Machine-learning estimates (not first-principles results):

a-Si22.4Mg21.5O35.9N20.2 by an ML model of a learned potential => ρ_mass 2.80 g/cc
a-As-Se-Si-Te (28 at.% Se, 19 at.% Si and 18 at.% Te, balance As) by an ML model of a learned potential => ρ_mass 4.01 g/cc
a-Se-S-Ge-Ga (17 at.% S, 16 at.% Ge and 9 at.% Ga, balance Se) by an ML model of a learned potential => ρ_mass 3.81 g/cc
amorphous silicon lanthanum scandium oxide (Si0.51La0.36Sc0.13O1.755) by an ML model of a learned potential => ρ_mass 4.13 g/cc
non-crystalline Si0.76Ti0.12Al0.12OxNy (N/(N+O) = 0.33) by an ML model of a learned potential => ρ_mass 2.70 g/cc
amorphous Al63Si24Y13 oxynitride with 5% N by an ML model of a learned potential => ρ_mass 3.12 g/cc
a-Si-Se (31 at.% Se, balance Si) by an ML model of a learned potential => ρ_mass 3.26 g/cc
a-Te-Ge-Sb-Se (37 at.% Ge, 12 at.% Sb and 7 at.% Se, balance Te) by an ML model of a learned potential => ρ_mass 5.51 g/cc
a-Si-Ta-O (cation ratio Si:Ta = 79:21) by an ML model of a learned potential => ρ_mass 3.22 g/cc
amorphous Si93Mg7 oxynitride with 14% N by an ML model of a learned potential => ρ_mass 2.38 g/cc
a-Te-Sb (23 at.% Sb, balance Te) by an ML model of a learned potential => ρ_mass 6.09 g/cc
amorphous Ta56Si44 oxynitride with 32% N by an ML model of a learned potential => ρ_mass 5.52 g/cc
amorphous Sc60Sb24Sr16 oxynitride with 37% N by an ML model of a learned potential => ρ_mass 4.33 g/cc
a-Si31.1Y7.3O38.8N22.8 by an ML model of a learned potential => ρ_mass 3.17 g/cc
a-Se-Ge-Al (25 at.% Ge and 12 at.% Al, balance Se) by an ML model of a learned potential => ρ_mass 4.06 g/cc
a-Al-Si-O (cation ratio Al:Si = 86:14) by an ML model of a learned potential => ρ_mass 2.85 g/cc
amorphous aluminum lanthanum silicon scandium oxide (Al0.53La0.35Si0.07Sc0.05O1.535) by an ML model of a learned potential => ρ_mass 4.33 g/cc
a-S-Sb-Si (38 at.% Sb and 3 at.% Si, balance S) by an ML model of a learned potential => ρ_mass 3.87 g/cc
amorphous tellurium yttrium tantalum oxide (Te0.65Y0.25Ta0.1O1.925) by an ML model of a learned potential => ρ_mass 5.02 g/cc
a-Se-Te-As-Ge (32 at.% Te, 17 at.% As and 10 at.% Ge, balance Se) by an ML model of a learned potential => ρ_mass 4.69 g/cc
a-Te-La-O (cation ratio Te:La = 86:14) by an ML model of a learned potential => ρ_mass 4.90 g/cc
amorphous silicon yttrium tantalum oxide (Si0.45Y0.33Ta0.22O1.945) by an ML model of a learned potential => ρ_mass 4.54 g/cc
a-Se-Te-Sb-Ga (27 at.% Te, 8 at.% Sb and 6 at.% Ga, balance Se) by an ML model of a learned potential => ρ_mass 4.96 g/cc
amorphous As18Ge21Si8Se40Te13 by an ML model of a learned potential => ρ_mass 4.30 g/cc
a-Si-La-Mg-O (cation ratio Si:La:Mg = 76:17:7) by an ML model of a learned potential => ρ_mass 2.98 g/cc
a-S-Ge-Se-Si (40 at.% Ge, 12 at.% Se and 4 at.% Si, balance S) by an ML model of a learned potential => ρ_mass 3.47 g/cc
a-Ge23.8Al15.9O38N22.3 by an ML model of a learned potential => ρ_mass 3.66 g/cc
a-La20.1Si19.3O44.2N16.4 by an ML model of a learned potential => ρ_mass 4.87 g/cc
a-S-Si-Sb-Se (31 at.% Si, 23 at.% Sb and 5 at.% Se, balance S) by an ML model of a learned potential => ρ_mass 2.85 g/cc
amorphous aluminum strontium silicon oxide (Al0.52Sr0.31Si0.17O1.43) by an ML model of a learned potential => ρ_mass 3.31 g/cc
a-S-As-Ge (28 at.% As and 22 at.% Ge, balance S) by an ML model of a learned potential => ρ_mass 3.18 g/cc
amorphous silicon magnesium titanium oxide (Si0.5Mg0.46Ti0.04O1.54) by an ML model of a learned potential => ρ_mass 2.60 g/cc